Estimates, from a fitted model

Columns: ML-estimated low-frequency dielectric constant; ML-estimated highest phonon frequency [cm⁻¹]; ML-estimated enthalpy of formation from the elements [eV/atom]; ML-estimated volume per atom [Å³]; ML-estimated band gap [eV]
Cs4Fe3P2Se2O16: 9.2 1062 -1.9 16.4 2.58
NaMgVO4: 8.0 887 -2.6 12.0 3.49
Ba9Be6CrO18: 13.9 988 -3.0 15.3 2.74
Mg1.85Mn0.15YNbFe0.016Se6.032: 18.4 303 -1.4 23 1.02
Ba2CdSi2O7: 9.8 974 -3.0 15.0 5.14
orthorhombic SrLi2Nb2S7 (Cmcm, no. 63): 31.4 451 -1.4 20 1.30
NaCl0.94I0.06: 5.9 181 -2.1 23 7.72
Cs6S2W4O21: 8.7 1190 -2.2 18.4 4.02
KTa0.1Nb0.9O3: 189 703 -2.8 13.2 3.21
Ba2NbAlO6: 22.2 777 -3.3 12.7 3.85
Nd2MnCoO6: 17.8 627 -2.8 11.5 1.26
SrErGaO4: 15.2 708 -3.2 13.4 5.05
Al0.8B0.2N: 9.7 986 -1.5 9.7 5.91
PbNbO2N: 122 677 -1.7 13.5 1.59
KNdNaNbO5: 16.6 787 -2.9 15.1 4.41
K2CaP4O12: 5.7 1230 -2.7 14.8 7.65
Ca6Lu4RuS6O32: 9.0 1203 -2.6 12.5 2.97
In4Hf3O12: 19.7 756 -2.8 12.1 4.20
monoclinic BaBeGeO4 (Cm, no. 8): 8.9 944 -2.8 13.8 5.52
Ca4SbPO: 21.2 397 -1.8 24 1.61
CsTlCr2O8: 8.7 971 -1.6 17.6 2.06
Ca3NdTa3O12: 26.5 875 -3.4 13.1 4.57
B4Ba5O14Te: 10.7 1291 -2.9 14.2 3.81
Ca3Y2Nb3O12: 17.4 744 -3.3 12.8 1.35
SnPt2NiO6: 12.1 694 -1.1 11.2 1.59
Ca2ZnMoS6: 11.3 475 -1.3 22 2.01
PbZr0.42Hf0.58O3: 169 760 -2.7 14.3 3.51
KInO2: 10.4 485 -1.9 14.3 3.81
DyP6Ru3O21: 7.0 1206 -2.3 12.3 1.93
PbAsO2F: 23.8 747 -1.6 16.0 3.37
TeBr3: 7.8 230 -0.41 34 2.16
Ba3InY9O18: 19.0 661 -3.6 15.0 4.97